Machine-learning estimates, not calculations

Crystal  Space group  System  Method  Remark  Result
monoclinic HfO2  -  1NN complex of an interstitial Cu atom with Na at an interstitial site  estimated HSE06  -  energy released by the reaction Cu_i(+2) + Na_i(+1) → Cu_i–Na_i(+3) -0.29 eV
monoclinic ZrO2  -  first-neighbour pair formed by Fe on the Zr sublattice and interstitial C  ML-estimated HSE06  shallow levels aren't counted  ε(+3/+2) measured down from the conduction band edge 2.99 eV
4H-SiC  -  +1 state of W in interstitial configuration  estimated r2SCAN  -  migration barrier 2.3 eV
wurtzite AlN  P63mc  Ca_Al substitution next to a Fe atom occupying an Al site  surrogate HSE06  -  binding energy (positive if they attract) (Ca_Al(0) + Fe_Al(0) → Ca_Al–Fe_Al(0)) 0.44 eV